Estimated by a model fitted to DFT

BeO, interstitial As in charge state +1, wurtzite; ML-HSE06; diffusion barrier 1.28 eV
BAs (space group F-43m), Ca substituting B and migrating via a B vacancy with charge -4, zinc-blende; ML-estimated HSE06; rate-limiting migration barrier 3.93 eV
SiC (space group P63mc), nickel hopping via vacancies, 4H, on C's site, paired with a vacancy of C, charge 0; ML-estimated r2SCAN; migration energy 4.6 eV
monoclinic ZrO2, Al_Zr-In_Zr pair; estimated HSE06; binding energy when E_F lies at the conduction band's bottom 0.02 eV